Estimated by a model fitted to DFT

Crystal  Functional  Remark  W$_{sep}$ [J m⁻²]
NbN (001) (rock salt type) with a Pt (111) overlayer  estimated r²SCAN+rVV10  this method has passed no lab check, and failed one on pairs that react  3.5
TmIn$_3$ (100)/TbAs (100) interface  estimated r²SCAN+rVV10  -  1.4
Ta$_3$Al$_2$C (100)/YB$_2$ (10-11) interface  estimated r²SCAN+rVV10  -  4.1
Al (111)/NdS (100) interface  estimated r²SCAN+rVV10  -  1.23